* orthorhombic titanium diboride (TiB₂) [No. 60], B vacancy (Vac_B) diffusion, path: the easiest: ML-r²SCAN on a learned potential's paths migration energy ΔE_m 1.28 eV
* rhombohedral AlPmCa₂ [No. 160]: ML-r²SCAN+rVV10 bare plasma frequency ω_pl 1.68 eV
* bilayer AcSe3: ML-r²SCAN+rVV10 (remark: this method failed a lab check) separation energy per unit area 0.324 J/m²
* hexagonal Rb₂Se₂ [No. 189], F dopant on a Se site, in the growth that favours it most: ML-r²SCAN+rVV10 with HSE06 band edges (remark: further charges may be stable) formation energy (E_F = E_g/2) 0.73 eV